compound; space group; case; functional; remark; result
Be(0001)/ReB2(10−10) (rhenium diboride type) interface; -; -; ML-r2SCAN+rVV10; this method failed a lab check; work of separation 4.2 J/m^2
Ge3Hg10In3; P63/mcm, No. 193; (0001) facet; ML-r2SCAN+rVV10; -; work function φ 4.1 eV
Ba2GeSi2; C2/m; -; ML-HSE; -; predicted band gap 0.0 eV
Na2ReF7; C2/c; -; ML-r2SCAN+rVV10; -; shear elastic modulus 16 GPa
In2Nb2O7; P1; -; ML-HSE; -; high-frequency dielectric constant 5.5
amorphous Si70Ta23Y7 oxynitride with 36% N; -; -; an ML model of a learned potential; -; dens. 4.2 g/cc
Be2MgSSe3Zn; Pm, No. 6; -; ML-r2SCAN and r2SCAN+rVV10; -; static k value 8
Hg3MgO4; C2/m, No. 12; V_Hg; ML-r2SCAN+rVV10 with HSE06 band edges; further charges may be stable; (+1/0) charge transition level above the VBM 0.8 eV
CoO4Te; Imma, No. 74; -; ML-r2SCAN+U+rVV10; -; hole effective mass mp* 5 mₑ
NaNbO3/LaAl0.5Sc0.5O3 heterojunction on CaTiO3(001); -; -; an ML model of a dielectric-dependent hybrid+SOC; this method failed a lab check; ΔEv (NaNbO3 relative to LaAl0.5Sc0.5O3) -0.1 eV
strontium hafnium sulfide (SrHfS3); Pnma, No. 62; Rb_S; ML-r2SCAN with HSE06 band edges; further charges may be stable; (+1/0) charge transition level above the VBM 2.2 eV
AgPtSr2; P21/m, No. 11; -; ML-r²SCAN; -; shear elastic modulus 21 GPa